Surrogate-model predictions

| compound | method | remark | work per unit area to separate the interface into two free surfaces [J/m²] |
|---|---|---|---|
| Zr2InN(0001) on AuSn(10-10) | estimated r2SCAN+rVV10 | - | 3.04 |
| ZnSiO3(110) on TiS3(001) | estimated r2SCAN+rVV10 | - | 0.27 |
| TiTe2(0001) on NbIr3(110) | estimated r2SCAN+rVV10 | - | 2.07 |
| Ag(110) on rhombohedral InSe(0001) | estimated r2SCAN+rVV10 | this method failed a lab check: work of separation | 0.62 |
| MoSi2(001) on Sr3SiO(010) | estimated r2SCAN+rVV10 | this method failed a lab check: work of separation | 1.81 |
| NbP(001) on Au(100) | estimated r2SCAN+rVV10 | - | 3.73 |
| Pm-3m SrTiO3(110) on P-4m2 AlInP2(001) [zincblende (100)] | estimated r2SCAN+rVV10 | - | 0.73 |
| RuSi(100) on Rb2PtC2(10-10) | estimated r2SCAN+rVV10 | - | 0.57 |
| PtGe2(110) on Sc2C(0001) | estimated r2SCAN+rVV10 | - | 2.84 |
| BaMoO3(110) on AlInN2(100) [wurtzite (11-20)] | estimated r2SCAN+rVV10 | this method failed a lab check: work of separation | 2.08 |
| Hf3AlN(021) on AgScSe2(10-10) | estimated r2SCAN+rVV10 | this method failed a lab check: work of separation | 2.28 |
| P63/mcm Ti5Si3(10-10) on P4/mmm NbRu(101) | estimated r2SCAN+rVV10 | - | 4.58 |
| PtP2(100) on monoclinic Al2O3(100) | estimated r2SCAN+rVV10 | - | 0.4 |
| TiAl3(101) on FePd(001) | estimated r2SCAN+rVV10 | - | 4.36 |
| Pb2OClF(010) on BaZnF4(010) | estimated r2SCAN+rVV10 | - | 0.26 |
| WN(10-10) on CaSe(100) | estimated r2SCAN+rVV10 | this method failed a lab check: work of separation | 0.62 |
| TaP(001) on Ag2BaSnSe4(001) | estimated r2SCAN+rVV10 | this method failed a lab check: work of separation | 2.71 |
| HfC(100) on LaMg(110) | estimated r2SCAN+rVV10 | - | 2.2 |
| YPt2(110) on Ga2AsP(112) [zincblende (110)] | estimated r2SCAN+rVV10 | this method failed a lab check: work of separation | 1.84 |
| CsHgF3(100) on MgS(100) | estimated r2SCAN+rVV10 | - | 1.48 |
| ScSb(100) on GaP(100) | estimated r2SCAN+rVV10 | this method failed a lab check: work of separation | 0.72 |
| K3Bi(0001) on FeSi(100) | estimated r2SCAN+rVV10 | - | 0.86 |
| Pt2Ge3(001) on Cs2S3(110) | estimated r2SCAN+rVV10 | this method failed a lab check: work of separation | 0.58 |
| P-4m2 InGaAs2(100) [zincblende (110)] on R-3m RbErS2(10-14) | estimated r2SCAN+rVV10 | - | 0.56 |
| Ir3Si(101) on ZrMo2(111) | estimated r2SCAN+rVV10 | - | 6.01 |
| TbAsO4(100) on Zr3GeO8(103) | estimated r2SCAN+rVV10 | - | 1.25 |
| NiB(111) on hexagonal BN(0001) | estimated r2SCAN+rVV10 | this method failed a lab check: work of separation | 0.37 |
| hexagonal La(0001) on YCu5(0001) | estimated r2SCAN+rVV10 | - | 2.56 |
| Pt2Si(112) on YIr2(100) | estimated r2SCAN+rVV10 | - | 3.75 |
| P63/mmc TaS2(0001) on P6322 Ni3N(11-21) | estimated r2SCAN+rVV10 | - | 1.65 |
| Pd(111) on Ni2B(211) | estimated r2SCAN+rVV10 | - | 4.27 |
| YPd3(100) on NiS(02-21) | estimated r2SCAN+rVV10 | - | 2.49 |